Estimates, from a fitted model

ML-estimated lattice thermal conductivity [W/(m K)]
AlK$_3$Sb$_2$ 0.66
PbAg$_2$Mn 1.10
Zr$_5$GeSb$_2$ 4.94
Sc$_{0.81}$La$_{0.19}$Si$_3$ 4.36
IrBiTa 4.65
DyGeSe$_3$ 1.75
VInB$_2$ 22.0
Al$_2$Eu$_5$Se$_6$ 1.55
Al$_2$Sr$_5$P$_6$ 1.85
Tl$_2$Zr$_7$K$_3$Sb$_3$S$_{21}$ 1.11
Ba$_{0.874}$Ca$_{0.046}$Fe$_4$Sb$_{12.04}$ 1.87
AlGa3 (P42/mnm) 2.78
Tl1.94Ag0.06Au4S3 0.67
GaCa$_3$Sb$_3$ 1.29
ordered Mg$_{0.5}$Zn$_{0.5}$Te (I$\bar{4}$2d, tetragonal) 7.0
copper zirconate (CuZrO$_3$) 4.72
AgCaSb$_2$ 1.12
Sn$_2$GaK 1.03
AsSbTe3 0.69
Ga$_2$Sr$_5$Sb$_6$ 0.96
Ge$_{0.162}$Ta$_{0.648}$RhSb 2.22
ZrSnBi 3.47
Cu$_{1.35}$Mn$_{0.5325}$Zn$_{0.1775}$As$_{0.94}$ 1.33
PtNbAs$_2$ 5.6
ZrZn$_6$As$_2$ 1.89
Ni$_{12}$Y$_2$Si$_7$ 4.35
MoHoSr$_2$O$_6$ (P2$_1$/c, monoclinic) 2.58
GeBi$_3$NdTe$_7$ 0.51
Sn$_5$Ca 1.67
In$_2$Ba$_5$Sb$_6$ 0.72
Co$_4$CeSb$_{12}$ (Im$\bar{3}$, cubic) 2.47
AgMgN 4.68